Approximate values: calculated results with some random noise added.

With exchange and correlation described by approximate HSE06, the metastable E_CBM - E(0/-) for an yttrium–sulfur defect pair (YHf–SO) in monoclinic HfO2 (P2_1/c, #14) (remark: a level of S_O–Y_Hf may be missing) is 3.72 eV.
Method: approximate r2SCAN; property: solute–vacancy binding energy Eb (Eb > 0 for attraction); structure: Mg migration by the vacancy mechanism in Mo (Im-3m, bcc, on Mo's site, paired with a vacancy of Mo); value: 0.16 eV.
Approximate r2SCAN | Hf migration by the interstitial mechanism in Al2O3 (R-3c, corundum, charge +4) (remark: 1 of the search's elastic bands or relaxations gave no result, which could hide a lower path) | migration barrier for 3D diffusion | 4.8 eV
Entry for P incorporated on the As sublattice at the In0.25Ga0.75As-on-GaAs(001) interface (1.56×10¹⁴ cm⁻²): approximate HSE06 substitutional impurity energy on the arsenic site in the bulk region of In0.25Ga0.75As, referenced to the principal interface site = about 0.02 eV.
With approximate r2SCAN, the metastable E(+/0) - E_VBM for Zr on Al's site next to interstitial H in wurtzite AlN (P63mc) is about 0.44 eV.
As for substitutional Ga on Si site 6 (2 Ti and 4 Si neighbours) in plane 2 of the a-Ti0.50Si0.50/Si contact (wide sample 3), the segregation energy E_seg from the bulk with approximate HSE06 with spin–orbit coupling comes out at -1.4 eV.
